Machine-learning estimates, not calculations

| Compound | System | Method | Hopping barrier for long-range diffusion [eV] |
|---|---|---|---|
| SiC | As_Si + V_Si complex in charge state +2, 3C | ML-predicted r2SCAN | 6.54 |